Estimated by a model fitted to DFT

trigonal Rb2PtC2(10-10)/orthorhombic Rb2S3(010) was studied in ML-r²SCAN+rVV10, where its work of separation equals 0.5 J/m².
tetragonal WSi2(110)/fcc Ac(111) was studied in ML-r²SCAN+rVV10, where its work of separation equals 2.7 J/m².